A fitted model's guesses for materials that may not exist.

CsCd4P3 [P4/mmm] | ML-r²SCAN | r2SCAN electronic dielectric constant 9.0
IrGe/diamond(001) Schottky junction | ML-r2SCAN with HSE06 band edges (remark: this method failed a lab check) | Ec − EF at the interface 4.75 eV